# Surrogate-model predictions for materials that may not exist (not simulated directly)

ML-r2SCAN shifted to the HSE06 gap run on tetragonal NiMgF4 in I4_1/a finished: n(0) = 1.489
ML-r2SCAN+U shifted to the HSE06 gap run on rhombohedral FeNiTi(PO4)3 in R3 finished: n(0) = 1.83